We used a machine-learned model to estimate what the named method would give for every value below; these are not calculations or measurements. Some random noise has been added.

Our ML-hybrid DFT (HSE06) estimate of the pairing energy for neutral defects (> 0 is attractive) for the (Va_Se–Li_i) defect complex in zinc-blende ZnSe is 1.33 eV.
Using ML-DFT (r2SCAN), we find that the best-site segregation energy (interface minus semiconductor interior) for VRh₃ (relaxed from COD 1523066) on Si(111) with a substitutional Sn atom at the interface (remark: an idealized interface) is -0.42 eV.
Entry for substitutional As on the Se site and Mg occupying one W site in adjacent positions in the 1L WSe₂ lattice: ML-hybrid DFT (HSE06) pairing energy (isolated neutral defects minus neutral pair, positive if bound) = about 0.6 eV.
Within ML-r2SCAN+rVV10, the relaxed work of adhesion for the Rh(111)-on-Ni₂B(101) interface carrying a sheet density of 1.2e15 Cr atoms per cm² (remark: this method has passed no lab check, and failed one on pairs that react) comes to about 5.0 J/m².
At the ML-r2SCAN+rVV10 level, the work of separation after relaxation for W(110) in contact with Ti-ended Ti₅Si₃(0001) across an interface containing 1.4e15 atoms/cm² of O (remark: this method has passed no lab check, and failed one on pairs that react) is 1.89 J/m².
ML-hybrid DFT (HSE06) total cluster binding energy for a dopant-vacancy complex of composition AlSbV in diamond cubic silicon (remark: all defects neutral): 3.2 eV.
